Learned estimates of DFT results for known or invented materials:

ZnTi2Se5 in Cmcm, (110) facet, from the bulk band edges | ML-HSE06 | ionization potential 5.63 eV
Cs4Cu2Cd5S8 in Pban, (111) facet, from the bulk band edges | ML-r²SCAN+rVV10 | ionization potential 4.00 eV